crystal	space group	case	functional	remark	result
Sb14H16MnTa2O6	P21/c	-	ML-r2SCAN+rVV10	-	bulk modulus 19.0 GPa
CsLiCuBi	C2/m	-	ML-HSEsol	without LO-TO splitting	highest Γ-point phonon frequency 357 1/cm
LiTbSe2	R-3m	(10-14) slab, from the bulk band edges	ML-HSE06	4f levels left out	ionization energy 5.53 eV
PH31C28O10	Pmc21	-	ML-r2SCANh	without LO-TO splitting	highest Γ-point phonon frequency 3400 1/cm
monolayer ZrSe2 on Sb(01-12)	-	-	ML-r2SCAN+rVV10 with HSE06 band edges	this method failed a lab check	electron Schottky barrier 0.23 eV
NdHoGa2Ag2	P1	-	ML-r2SCAN, from the Fermi surface	-	mean plasma frequency 2.94 eV
Mg2Ni3O8	P63mc	-	ML-HSE06	-	high-frequency dielectric constant 6.65
melt-quenched amorphous zirconium tantalum oxide (Zr0.75Ta0.25O2.125)	-	-	ML-r2SCAN+rVV10	a learned potential made the glass	modulus of elasticity in tension 129 GPa
Ta3SC2	P63/mmc	neutral vacant C site (Va_{C}), C-rich	ML-r²SCAN	-	ΔEf 0.70 eV
GdB6 on an AlGaN2 (000-1) substrate	-	-	ML-r²SCAN	-	interface energy per unit area 1.19 J m-2
Fd-3m MgAl2O4(110) on P-3m1 CaCd2Sb2(0001)	-	-	ML-r2SCAN+rVV10 with HSE06 band edges	-	VBO (MgAl2O4 − CaCd2Sb2) -4.27 eV
Cs2WCl4F2	C2/m	-	ML-HSE06	-	predicted energy gap 2.00 eV